# Predictions of a model fitted to DFT (not calculations)

Q: What does ML-HSE06 with spin–orbit coupling give for In0.4375Al0.5625As0.75Sb0.25/CdSe on GaSb(001) (remark: this method failed a lab check)?
A: The conduction band offset (CdSe relative to In0.4375Al0.5625As0.75Sb0.25) is -0.53 eV.

Q: What does ML-r2SCAN give for Mn2CoGa (F-43m)?
A: The ΔEf is -0.19 eV/atom.

Q: What does ML-r2SCAN+rVV10 give for Ag2In2Se3S (C2)?
A: The electron effective mass m* is 0.101 m_0.

Task: estimate the ML-HSE06 result for LiMg2GaTe4 (Pc).
Answer: predicted band gap 2.64 eV

Task: estimate the ML-r2SCAN result for the a-SiO2/a-HfO2 heterostructure with a ternary oxide interlayer of 50 cation% Nd and 50 cation% Ge (remark: a learned potential made the glass; this method failed a lab check; the HfO2 is largely crystalline).
Answer: threshold voltage shift -0.319 V

Q: What does ML-r2SCAN with HSE06 band edges give for a HfGe2 contact on GaN(0001) (remark: this method failed a lab check)?
A: The Schottky barrier to the conduction band is 0.43 eV.

Task: estimate the ML-r2SCAN result for a (010) slab of Ca4 Cr2 O1 (No. 11).
Answer: work function 2.81 eV

Task: estimate the ML-r2SCAN+rVV10 result for ML GaS supported on Rh(100).
Answer: unrelaxed work of separation W_sep 1.46 J m-2

Task: estimate the ML-r2SCAN result for amorphous Al71Sc16La8Si5 oxide (remark: a learned potential made the glass).
Answer: form. energy -3.27 eV/atom

Q: What does ML-HSE06 give for a (100) slab of Ba1 Ga2 Se4 (No. 62) (from the bulk band edges)?
A: The ionisation energy is 5.19 eV.

Task: estimate the ML-r2SCAN+rVV10 result for H1 O3 V1 (No. 2).
Answer: compression modulus 28.5 GPa

Q: What does ML-r2SCAN+rVV10 give for amorphous Si66Co23Al11 oxide (remark: a learned potential made the glass)?
A: The volumetric mass density is 2.68 g/cm^3.

Task: estimate the ML-r2SCAN with HSE06 band edges result for Cs on Ge's site in Cs4SnGe8 (I4mm) (in the growth that favours it most) (remark: further charges may be stable).
Answer: formation energy (EF = Eg/2) 1.92 eV

Q: What does ML-r2SCAN give for Mg2Zr3TiAlTl2B12 (P6/mmm)?
A: The ΔEf is -0.63 eV/atom.

Task: estimate the ML-r2SCAN with hybrid band edges result for amorphous Mg0.8Sc0.2O1.1 on ML MoTe2 (remark: a learned potential made the glass; this method failed a lab check).
Answer: conduction band offset (Mg0.8Sc0.2O1.1 minus MoTe2) 2.60 eV

Q: What does ML-HSE06 give for P vacancy in Mg2Be6SnGeP12 (I-4) (remark: further charges may be stable)?
A: The acceptor ionization energy (−1/0) is 0.96 eV.